Throughout this document, values are a machine-learned model's estimates of what the named functional would produce, not calculations or measurements. Some random noise has been added.

For the capture energy (drop in energy on adding one neutral interstitial to the neutral cluster) of sulfur at an interstitial site bound to a complex of one vacancy and one C on adjoining lattice sites in diamond-cubic germanium (#227), ML-predicted HSE yields 3.6 eV.
For a defect pair of a tin substitutional on silicon and the sulfur interstitial in 4H-carborundum, we find the ML-predicted HSE binding energy E_b (isolated defects minus complex) for neutral pair from neutral constituents to be 0.9 eV.
ML-predicted r²SCAN puts the relaxed work of separation (cost per unit area of detaching the film, with the impurity on the more favourable face) for the barium(110)/titanium carbide (110) junction incorporating phosphorus at an areal density of 11.4 nm^-2 (remark: not checked against measurements) at 1.8 J m-2.
The ML-predicted r²SCAN functional places the dopant segregation energy (best interface site relative to the semiconductor interior, negative if the interface is preferred) for arsenic at a site normally held by Si placed at the WNi4 (relaxed from COD 1523560)-on-silicon(110) interface (remark: an idealized interface) at -0.6 eV.
The ML-predicted HSE prediction for the binding energy (positive if they attract) (between neutral defects) of the complex formed by a S interstitial defect and a Mn interstitial defect in rutile GeO<sub>2</sub> (P4<sub>2</sub>/mnm) is about 2.5 eV.
In the case of the Ni(i)–Hf(Ge) center in α-germanium, the association energy (neutral defects, positive means attraction) from ML-predicted HSE is 0.8 eV.
ML-predicted HSE puts the pairing energy (positive means attraction) for neutral defects for a defect pair of substitutional carbon on the oxygen site and substitutional platinum on the scandium site (C_O–Pt_Sc) in cubic Sc2O3 at 2.1 eV.
